Learned estimates of DFT results for materials that may not exist (not calculations)

Task: estimate the ML-r2SCAN+rVV10 result for a film of NbRuSb(100) [F-43m] on PbTiO3(100) [Pm-3m] (remark: this method failed a lab check).
Answer: interface separation energy 1.74 J/m²

Q: What does ML-r2SCAN+rVV10 give for a film of NbFeSb(110) [F-43m] on AgGaSe2(101) [I-42d] (remark: this method failed a lab check)?
A: The interface separation energy is 1.59 J/m².

Q: What does ML-r2SCAN+rVV10 give for P63mc CdS(10-10) on Pnma SrV2O6(100) (remark: this method failed a lab check)?
A: The interface separation energy is 0.28 J/m².

Q: What does ML-r2SCAN+rVV10 give for a film of PtSn(10-11) [P6_3/mmc] on CaZrO3(010) [Pnma] (remark: this method failed a lab check)?
A: The interface separation energy is 1.34 J/m².

Task: estimate the ML-r2SCAN+rVV10 result for a film of ZnSiAs2(100) [I-42d] on GeTe(11-20) [R3m] (remark: this method failed a lab check).
Answer: interface separation energy 0.69 J/m²

Q: What does ML-r2SCAN+rVV10 give for a film of Ti6O(10-11) [P-31c] on YSF(0001) [P6_3/mmc] (remark: this method failed a lab check)?
A: The interface separation energy is 1.71 J/m².

Q: What does ML-r2SCAN+rVV10 give for a film of TiPtGe(110) [F-43m] on ScPO4(100) [I4_1/amd] (remark: this method failed a lab check)?
A: The interface separation energy is 1.32 J/m².

Task: estimate the ML-r2SCAN+rVV10 result for a film of La10Si8O3(10-10) [P6/mmm] on SnS2(0001) [P-3m1] (remark: this method failed a lab check).
Answer: interface separation energy 2.02 J/m²

Q: What does ML-r2SCAN+rVV10 give for a film of TlBr(110) [Pm-3m] on CaMg2N2(0001) [P-3m1] (remark: this method failed a lab check)?
A: The interface separation energy is 0.52 J/m².

Q: What does ML-r2SCAN+rVV10 give for Pm-3n Mo3Ga(100) on I-42m Cu2CdGeTe4(001) (remark: this method failed a lab check)?
A: The interface separation energy is 2.32 J/m².

Task: estimate the ML-r2SCAN+rVV10 result for P63/mmc Pt2Si3(10-10) on P6/mmm ZrB2(11-20), fit 4 (remark: this method failed a lab check).
Answer: interface separation energy 3.27 J/m²

Q: What does ML-r2SCAN+rVV10 give for a film of Ti(10-11) [P6_3/mmc] on PbTe(100) [Fm-3m], coincidence cell 2 (remark: this method failed a lab check)?
A: The interface separation energy is 2.29 J/m².

Q: What does ML-r2SCAN+rVV10 give for a film of Au(100) [Fm-3m] on CdZnTe2(100) [P-4m2] [zincblende (110)] (remark: this method failed a lab check)?
A: The interface separation energy is 1.04 J/m².

Q: What does ML-r2SCAN+rVV10 give for a film of CdO(100) [Fm-3m] on SrS(100) [Fm-3m] (remark: this method failed a lab check)?
A: The interface separation energy is 0.73 J/m².

Task: estimate the ML-r2SCAN+rVV10 result for a film of CoSn2(100) [I4/mcm] on Cu2SiSe3(010) [Cc] (remark: this method failed a lab check).
Answer: interface separation energy 0.76 J/m²

Task: estimate the ML-r2SCAN+rVV10 result for R-3m CdCl2(0001) on Pm-3n Mo3Ga(110) (remark: this method failed a lab check).
Answer: interface separation energy 1.16 J/m²

Task: estimate the ML-r2SCAN+rVV10 result for a film of Pb(110) [Fm-3m] on KNdS2(10-14) [R-3m] (remark: this method failed a lab check).
Answer: interface separation energy 0.45 J/m²

Q: What does ML-r2SCAN+rVV10 give for a film of CdP2(010) [Pna2_1] on BaNiF6(10-10) [R-3m] (remark: this method failed a lab check)?
A: The interface separation energy is 1.16 J/m².

Task: estimate the ML-r2SCAN+rVV10 result for a film of Ta2Ni(211) [I4/mcm] on Ag3Sn(001) [Pmmn] (remark: this method failed a lab check).
Answer: interface separation energy 3.08 J/m²

Task: estimate the ML-r2SCAN+rVV10 result for Fm-3m CaF2(110) on P4/mmm TiAlN2(001) [rock salt (100)] (remark: this method failed a lab check).
Answer: interface separation energy 1.20 J/m²

Q: What does ML-r2SCAN+rVV10 give for a film of Mg(10-10) [P6_3/mmc] on CuInS2(103) [I-42d] (remark: this method failed a lab check)?
A: The interface separation energy is 1.50 J/m².

Q: What does ML-r2SCAN+rVV10 give for a film of TaN(11-20) [P-62m] on Ag2SiS3(10-1) [P2_1/c] (remark: this method failed a lab check)?
A: The interface separation energy is 0.52 J/m².

Q: What does ML-r2SCAN+rVV10 give for a film of Co2MnSi(110) [Fm-3m] on BaTiO3(110) [P4mm] (remark: this method failed a lab check)?
A: The interface separation energy is 1.28 J/m².

Task: estimate the ML-r2SCAN+rVV10 result for a film of W(100) [Im-3m] on V2MoO8(010) [Cmm2] (remark: this method failed a lab check).
Answer: interface separation energy 4.00 J/m²